# Approximate values from a learned model for real and hypothetical materials

film of tetragonal FePt(100) on D0a TaNi3(100)
functional: ML-r²SCAN+rVV10
remark: this method failed a lab check
work of separation: 4.66 J/m²

triclinic Ca3V2H4Si2O8 in P-1, No. 2
functional: ML-r2SCAN
shear modulus: 60 GPa

orthorhombic Nb4Mo3As in Pmmm, No. 47, (0 1 1) surface plane
functional: ML-r2SCAN
work function: 3.95 eV

Zr3Zn in contact with a-Al2O3
functional: ML-r2SCAN
remark: a learned potential made the glass; this method failed a lab check
effective work function: 3.71 eV

cubic DyNiBi in F-43m, No. 216
functional: ML-r2SCAN
remark: 4f levels left out
estimated band gap: 0.29 eV

tetragonal Y5Ag4Ga in P4/mmm, No. 123
functional: ML-r2SCAN
shear modulus: 31.1 GPa

orthorhombic Rb2Pt(CN)4 in Imma, No. 74, P-on-N substitution
functional: ML-HSE06
remark: further charges may be stable
transition level above valence band (+1/0): 0.67 eV

RhGa on 6H-SiC(000-1)
functional: ML-r²SCAN with HSE06 band edges
remark: this method failed a lab check
electron barrier: 1.25 eV